These calculated values have been blurred a little, so none is exact.

Our approximate DFT (r2SCAN) estimate of the Eb (solute–vacancy, positive = attractive) for W-vacancy-assisted migration of W-site Cr in bcc wolfram (remark: The final single points moved r2SCAN's barrier by +0.25 eV, so it depends on the k-points, or on which electronic state a run finds) is about 0.02 eV.
For Zn migration by the vacancy mechanism in Cu (Fm-3m, fcc, on Cu's site, paired with a vacancy of Cu), the approximate DFT (r2SCAN) Eb (solute–vacancy, positive = attractive) is 0.00 eV.
The approximate DFT (r2SCAN) value of the Eb (solute–vacancy, positive = attractive) for Rh-vacancy-assisted migration of Rh-site Pt in fcc elemental rhodium is about 0.07 eV.
Approximate DFT (r2SCAN) puts the Eb (solute–vacancy, positive = attractive) for Ni-vacancy-assisted migration of Ni-site Ta in fcc nickel at about 0.2 eV.
System: Ru migration by the vacancy mechanism in Nb (Im-3m, bcc, on Nb's site, paired with a vacancy of Nb); functional: approximate DFT (r2SCAN); Eb (solute–vacancy, positive = attractive): about 0.31 eV.
